# Predictions of a model fitted to DFT (not simulated directly)

When the (3 1 0) surface of cubic W-Ir compound W3Ir (Pm-3n) is calculated with ML-r²SCAN+rVV10, the surface formation energy is 3.64 J m-2.